Li2O [P-6]
functional: ML-DFT (r2SCAN)
remark: without LO-TO splitting
ω_max(Γ): 646 cm^-1